Predictions of a model fitted to DFT for real and hypothetical materials (not simulated directly).

With ML-PBEsol with spin–orbit coupling, we obtain for LaSnPd5W [P63/mmc] an intrinsic resistivity at 300 K of 54 uOhm cm.
With ML-r2SCAN, we obtain for Sc2Cu2Ga [P4/mbm] an intrinsic resistivity at 300 K of 40 uOhm cm.